Q: What does ML-r2SCAN meta-GGA give for AuPtZn [Cmcm, orthorhombic] (remark: without LO-TO splitting)?
A: The ω_max(Γ) is 200 1/cm.

Q: What does ML-r2SCAN+U give for InCrF5 [Immm, orthorhombic] (remark: without LO-TO splitting)?
A: The ω_max(Γ) is 614 1/cm.

Q: What does ML-r2SCAN meta-GGA give for TiTa2O7 [P2_1/c, monoclinic] (remark: without LO-TO splitting)?
A: The ω_max(Γ) is 943 1/cm.

Task: estimate the ML-r2SCAN meta-GGA result for AlGaSeO6 [P-31c, trigonal] (remark: without LO-TO splitting).
Answer: ω_max(Γ) 792 1/cm

Task: estimate the ML-r2SCAN meta-GGA result for scheelite RaMoO4 (remark: without LO-TO splitting).
Answer: ω_max(Γ) 901 1/cm

Q: What does ML-r2SCAN+U+rVV10 give for MnMo2O8 [P-1, triclinic] (remark: without LO-TO splitting)?
A: The ω_max(Γ) is 977 1/cm.

Q: What does ML-r2SCAN+rVV10 give for BiInS3 [Cmc2_1, orthorhombic] (remark: without LO-TO splitting)?
A: The ω_max(Γ) is 316 1/cm.

Q: What does ML-r2SCAN meta-GGA give for La3Al [Pmmn, orthorhombic] (remark: without LO-TO splitting)?
A: The ω_max(Γ) is 175 1/cm.

Q: What does ML-r2SCAN meta-GGA give for CaB2C [R-3m, rhombohedral] (remark: without LO-TO splitting)?
A: The ω_max(Γ) is 1355 1/cm.

Task: estimate the ML-r2SCAN+U result for BaNb2O6 [Pmma, orthorhombic] (remark: without LO-TO splitting).
Answer: ω_max(Γ) 880 1/cm

Q: What does ML-r2SCAN+rVV10 give for MoSnO3 [R-3, rhombohedral] (remark: without LO-TO splitting)?
A: The ω_max(Γ) is 675 1/cm.

Task: estimate the ML-HSE06 hybrid DFT result for Lu2O(CO3)2 [P4_2/m, tetragonal] (remark: without LO-TO splitting).
Answer: ω_max(Γ) 1652 1/cm

Q: What does ML-r2SCAN meta-GGA give for La4YC10 [Fmmm, orthorhombic] (remark: without LO-TO splitting)?
A: The ω_max(Γ) is 1568 1/cm.

Q: What does ML-r2SCAN meta-GGA give for LuMnSbO [P4/nmm, tetragonal] (remark: without LO-TO splitting)?
A: The ω_max(Γ) is 466 1/cm.

Q: What does ML-HSE06 hybrid DFT give for Li2IrO3 [Cmc2_1, orthorhombic] (remark: without LO-TO splitting)?
A: The ω_max(Γ) is 734 1/cm.

Task: estimate the ML-r2SCAN meta-GGA result for BiZn2NbO6 [R3, rhombohedral] (remark: without LO-TO splitting).
Answer: ω_max(Γ) 762 1/cm

Q: What does ML-r2SCAN meta-GGA give for NaSbF6 [R-3, rhombohedral] (remark: without LO-TO splitting)?
A: The ω_max(Γ) is 640 1/cm.

Task: estimate the ML-r2SCAN meta-GGA result for Hf7Nb2Te7CS [P3m1, trigonal] (remark: without LO-TO splitting).
Answer: ω_max(Γ) 565 1/cm

Q: What does ML-r2SCAN+rVV10 give for C11H10N2O2 [Cc] (remark: without LO-TO splitting)?
A: The ω_max(Γ) is 3247 1/cm.

Task: estimate the ML-r2SCAN meta-GGA result for RbPbClO6 [P6322] (remark: without LO-TO splitting).
Answer: ω_max(Γ) 898 1/cm

Q: What does ML-r2SCAN+U+rVV10 give for Ca(O2)F2 [P2/c, monoclinic] (remark: without LO-TO splitting)?
A: The ω_max(Γ) is 1644 1/cm.

Task: estimate the ML-r2SCAN meta-GGA result for Ag2Ni2O3 [I41/amd] (remark: without LO-TO splitting).
Answer: ω_max(Γ) 588 1/cm

Q: What does ML-r2SCAN+U give for TiMn6GeB6O24 [P-1] (remark: without LO-TO splitting)?
A: The ω_max(Γ) is 1307 1/cm.

Task: estimate the ML-r2SCAN meta-GGA result for La4PdO7 [C2/m, monoclinic] (remark: without LO-TO splitting).
Answer: ω_max(Γ) 585 1/cm

Task: estimate the ML-r2SCAN meta-GGA result for RaSrRhO3 [C2/m, monoclinic] (remark: without LO-TO splitting).
Answer: ω_max(Γ) 604 1/cm

Task: estimate the ML-r2SCAN+rVV10 result for MgSe [F-43m, cubic] (remark: without LO-TO splitting).
Answer: ω_max(Γ) 278 1/cm

Task: estimate the ML-r2SCAN+U result for Co2(SO4)3 [R-3c] (remark: without LO-TO splitting).
Answer: ω_max(Γ) 1253 1/cm

Task: estimate the ML-r2SCAN meta-GGA result for Sc2ThS5 [Pnma, orthorhombic] (remark: without LO-TO splitting).
Answer: ω_max(Γ) 369 1/cm

Task: estimate the ML-r2SCAN+rVV10 result for Rb4OCl2 [I4/mmm, tetragonal] (remark: without LO-TO splitting).
Answer: ω_max(Γ) 276 1/cm

Task: estimate the ML-r2SCANh result for MgCaO2 [R-3m] (remark: without LO-TO splitting).
Answer: ω_max(Γ) 549 1/cm

Task: estimate the ML-r2SCAN meta-GGA result for SrLa2O4 [R3m, rhombohedral] (remark: without LO-TO splitting).
Answer: ω_max(Γ) 507 1/cm

Task: estimate the ML-r2SCAN meta-GGA result for RaSr6Mg2Si2O13 [P1, triclinic] (remark: without LO-TO splitting).
Answer: ω_max(Γ) 899 1/cm